Estimates for ideal, clean interfaces

{"formula": "R3̄c CaCO₃(101̄4) grown on Pcca BiGaO₃(001)", "xc": "ML-estimated r²SCAN+rVV10", "interfacial work of separation [J/m²]": 0.9}
{"formula": "P6₃/mmc TaS₂(0001) grown on Cmc2₁ WP₂(111)", "xc": "ML-estimated r²SCAN+rVV10", "interfacial work of separation [J/m²]": 1.1}
{"formula": "Cmcm YGe3(010) on I4/mmm Ba2PbO4(110)", "xc": "ML-estimated r²SCAN+rVV10", "remark": "this method failed a lab check: work of separation", "interfacial work of separation [J/m²]": 3}
{"formula": "Fm3̄m Al(111) grown on P6̄2m Pd₂Ge(112̄1)", "xc": "ML-estimated r²SCAN+rVV10", "interfacial work of separation [J/m²]": 2.6}